The following values are all machine-learning estimates of the named functional's results, rather than calculations or measurements. Some random noise has been added.

If ML-DFT-HSE06 is used for the defect in diamond-cubic germanium (#227) made by adding the Li_i defect to the dopant-decorated vacancy N4V, the resulting interstitial detachment energy (cost of moving the added interstitial far from the cluster, all species neutral) is 2.33 eV.
In this work, the minimum segregation energy (interface minus semiconductor interior, at the most favourable site) for B at an interstitial site in the interfacial region of Y3Si5/Ge(110) (remark: an idealized interface) at the ML-DFT-r2SCAN level is -3.1 eV.
For the In(101)/LaGaO3(120) interface with 1.0e15 O atoms per square centimetre (remark: this method failed a lab check: a work of adhesion's change between two substrates), the relaxed work of adhesion expected from ML-r2SCAN+rVV10 is 1.5 J/m².
Within the ML-DFT-HSE06 approximation, the neutral-interstitial binding energy for a dopant-vacancy complex of composition Si3V in diamond-cubic Ge (Fd-3m) with an extra Pd atom between lattice sites attached takes the value 4.0 eV.
Result for the Be(0001)-on-B-terminated TaB2(0001) interface carrying 6.9e14 atoms/cm² of S (remark: not checked against measurements), ML-DFT-r2SCAN level, film-substrate work of separation (including relaxation, with the impurity remaining on the surface where it is more stable): about 0.5 J/m².
What does ML-DFT-r2SCAN give for the impurity-modified work of separation of an interface holding a sheet density of 2.8e14 B atoms per cm² between CuAu(101) and MoO2(-101) (remark: not checked against measurements)? 0.8 J/m².
Next is the (Te_As–La_Al) defect complex in B3 AlAs, where ML-DFT-HSE06 puts the E_bind (neutral pair from neutral constituents, isolated defects minus complex) at 0.6 eV.
At the ML-DFT-HSE06 level, the binding energy (positive if they attract) (between neutral defects) for a nearest-neighbor Na_i–O_Si pair in zinc-blende SiGe (chemically ordered alloy) is about 1.55 eV.
The entry for Cr(110) on YSi(111) with 5.3e14 O atoms per square centimetre where the two meet (remark: not checked against measurements) records the ML-DFT-r2SCAN relaxed interfacial work of separation as 2.4 J/m².
In ML-DFT-HSE06, the binding energy Eb (positive means attraction) for neutral pair from neutral constituents associated with a Ru-on-Ga substitution adjacent to the Li interstitial (Ru_Ga–Li_i) in CuAu-I ordered InGaAs2 (alloy with ordered site occupancy) is 0.4 eV.
For the Ge-on-Si substitution at the ZrW2/Si(100) interface (remark: an idealized interface), the segregation energy (negative when the best interface site is more stable than a site inside the semiconductor) expected from ML-DFT-r2SCAN is 0.0 eV.
